Values estimated by a neural network for known or invented materials (not first-principles results):

A (010)-oriented surface of orthorhombic Y₅Pd₂Al₃ (space group Cmcm) was studied in ML-r2SCAN, where its work function Φ equals 2.99 eV. Within ML-r2SCAN, tetragonal IrCo₂Zn (space group P4/mmm) is found to have a predicted VBM–CBM gap of 0.00 eV. Within ML-HSE06, amorphous Si8Sb5Te68Se19 (remark: a learned potential made the glass) is found to have a predicted band gap excluding tail states of 1.36 eV. Interstitial Na in Mg3Sb2 (space group P-3m1) (in the growth that favours it most) was studied in ML-r2SCAN+rVV10 with HSE06 band edges (remark: further charges may be stable), where its defect formation energy at mid-gap equals 0.51 eV. Within ML-r2SCAN, the (151) surface of Hf7Rh2B10 (space group Cmmm) is found to have a work function Φ of 4.04 eV. Within an ML model of a learned potential, amorphous Sb52Sr39Ta9 oxynitride with 14% N is found to have a ρ_mass of 4.98 g/cm³. monoclinic BaBiAuSe₃ (space group P2₁/m) was studied in ML-r2SCAN+rVV10, where its hole effective mass mp* equals 0.93 m0. an In₀.₁₈₇₅Ga₀.₈₁₂₅As₀.₀₆₂₅Sb₀.₉₃₇₅/In₀.₄₃₇₅Al₀.₅Ga₀.₀₆₂₅As heterostructure, strained to GaSb (110) was studied in ML-HSE06 with spin–orbit coupling (remark: this method failed a lab check), where its valence band offset ΔEv (positive if lower in In₀.₄₃₇₅Al₀.₅Ga₀.₀₆₂₅As) equals 0.75 eV. The Sr_Pd + Pd_Sr antisite pair in tetragonal SrPdF₄ (space group I4/mcm) (charge: 0) was studied in ML-r2SCAN, where its total energy change on exchanging the positions of two nearby atoms equals 2.35 eV. monoclinic Cs₂Li₂ThO₄ (space group C2/m) was studied in ML-r2SCAN, where its hole effective mass mp* equals 4.9 m0. monoclinic Sr₂P₆O₁₇ (space group P2₁) was studied in ML-HSE06, where its high-frequency dielectric constant equals 2.41. Within ML-r2SCAN, SiO₂ with a PtSr metal gate (remark: a learned potential made the glass; this method failed a lab check) is found to have a Φm,eff of 2.94 eV.